# Predictions of a model fitted to DFT for known or invented materials

Calculations on the neutral C vacancy in CNZr2 (C2/c, no. 15) (C-rich regime) with ML-r²SCAN yield an E_form of 1.9 eV.

With ML-r²SCAN, we obtain for the neutral Fe vacancy in AlFe5Si2 (R-3m, no. 166) (Fe-rich regime) an E_form of 0.5 eV.